Rough figures, taken from calculations and perturbed at random.

Density functional theory with approximate r²SCAN puts the impurity segregation energy (interface minus bulk Si0.5Ge0.5) for Se substituting for Ge or Si at the Si0.5Ge0.5/Si(001) heterointerface (2D concentration of 0.84×10¹⁴ atoms per cm²) (remark: the alloy is an ordered stand-in) at -0.10 eV.
Evaluating the mean segregation energy ΔE_seg per point defect for a Σ5 twist (100) grain boundary in Cu with S in hole 3 and C for its roomy atom and its tight atom taken out with approximate r²SCAN gives about -0.27 eV.
Q: What is the approximate r²SCAN acceptor ionization energy (0/1-) for Ga-site B neighboring Ga-site Cu in GaAs? A: 0.0 eV.
The value we adopt for the approximate r²SCAN GB segregation free energy of titanium containing dissolved thallium at 600 kelvin is about -0.43 eV.
Here the conduction band offset of AgYTe2 with respect to HfZrO4 for the tetragonal AgYTe2(001)/triclinic HfZrO4(001) [baddeleyite (001)] interface is given by approximate r²SCAN+rVV10 with HSE06 band edges as about -1.20 eV.
Going by approximate HSE, the Em (3D) for Mo diffusing interstitially in cuprite Cu2O (q=+2) (remark: The search reached its limit of time before it had tried every likely hop, so a lower path is likelier than usual) should be 0.41 eV.
For Hf-site Ta neighboring interstitial O in ordered Hf0.5Zr0.5O2 (Pc, monoclinic, alloy with ordered site occupancy) (remark: the host may rearrange around Ta_Hf–O_i(0)), we find the approximate HSE binding energy Eb for neutral pair from neutral constituents (> 0 is attractive) to be about 1.3 eV.
